Q: What does ML-r²SCAN give for Ti3Pr2RaCs2O11 in Cmcm?
A: The highest longitudinal-optic (LO) polar mode frequency is 855 cm^-1.

Task: estimate the ML-r2SCAN+U result for Mg3Mo2O7 in Cc.
Answer: F_vib(600 K) -24 meV/atom